Estimated by a model fitted to DFT

- LaAlO3, interstitial Mo carrying total charge +6, rhombohedral: ML-predicted r2SCAN migration enthalpy 3.26 eV
- 4H-SiC, Co on Si moving with a neighbouring V_Si in charge state +2: ML-predicted HSE06 migration barrier 5.13 eV